Machine-learning estimates, not calculations

crystal; functional; remark; separation work [J/m^2]
Pm-3m Fe4N(111) on Cmc21 Si2N2O(110); estimated r2SCAN+rVV10; this method failed a lab check: work of separation; 2.61